Calculated results with some random noise added

Formula & Symmetry & System & Theory & Binding energy (positive if they attract) (F_O(-1) + La_Hf(-1) → F_O–La_Hf(-2)) [eV] \\
\hline
o-HfO$_{2}$ & Pca2$_{1}$ & fluorine–lanthanum complex (FO–LaHf) & approximate HSE06 & 0.14 \\